# Properties predicted by machine learning for real and hypothetical materials

compound  symmetry  theory  electronic permittivity
Ac4Si7Ge3Te3Se23  P1, triclinic  ML-HSE06  6.51